Values estimated by a neural network for materials that may not exist (not simulated directly)

ML-HSE06 on a learned potential's paths run on Cu2KGaTe4 (space group I-42m), Cu migration by the vacancy mechanism, charge: 1, path: the easiest finished: activation energy for migration = 0.63 eV
ML-HSE06 on a learned potential's paths run on HoNaS₂ (space group #166), vacancy-mediated holmium self-diffusion, ion charge: 1, path: the easiest finished: activation energy for migration = 1.96 eV